Surrogate-model predictions

With ML-HSE06, we obtain for substitutional B on the C site with interstitial N as its nearest neighbour in 4H-SiC (remark: shallow levels aren't counted) a transition level above valence band (+1/0) of 1.32 eV. With estimated r2SCAN, we obtain for W(i) in charge state +2 in In0.5Ga0.5As, with In and Ga in alternate (001) planes (the real alloy is mostly random) an energy barrier for diffusion (excluding formation) of 1.01 eV. Calculations on Cu on Si's site next to interstitial K in α-quartz SiO2 [P3221] with ML-HSE06 (remark: shallow levels aren't counted) yield a ε(0/-1) − E_V of 2.57 eV. With estimated HSE06, we obtain for La replacing an Al atom beside As replacing an O atom in alpha-Al2O3 a E_B (neutral) of 0.54 eV. With surrogate HSE06, we obtain for Si substituting for O with the Be-on-In substitution as its nearest neighbour in bixbyite In2O3 a binding energy with pair and constituents neutral of 3.16 eV. Calculations on the W_Zr-Be_i pair in monoclinic ZrO2 [P21/c] with estimated HSE06 (remark: shallow levels aren't counted) yield a depth of the +4/+3 level below the CBM of 2.58 eV. With ML-estimated HSE06, we obtain for interstitial Cu next to an extra N atom between lattice sites in monoclinic HfO2 a charge-conserving binding energy for Cu_i(+2) + N_i(+1) → Cu_i–N_i(+3) of -0.03 eV. Calculations on the first-neighbour pair formed by Ga on the Si sublattice and an extra K atom between lattice sites in orthorhombic Si2N2O with ML-HSE06 yield a neutral-state association energy of 6.24 eV. Calculations on lanthanum in place of one aluminum atom paired with a C_i interstitial in wurtzite AlN [P63mc] with ML-estimated HSE06 (remark: shallow levels aren't counted) yield a thermodynamic +2/+1 level above the valence band of 1.76 eV. With ML-estimated HSE06, we obtain for a Cu_i interstitial next to interstitial O in β-Ga2O3 (remark: shallow levels aren't counted) a +2/+1 ionization level above the VBM of 1.83 eV. With surrogate HSE06, we obtain for the Sc-on-Y substitution and Ge at a site normally held by Y side by side in bixbyite Y2O3 a neutral complex dissociation energy of 0.19 eV. Calculations on the first-neighbour pair formed by Te at a site normally held by O and the K interstitial in wurtzite ZnO with ML-predicted HSE06 yield a charge-neutral pair binding energy of 0.21 eV.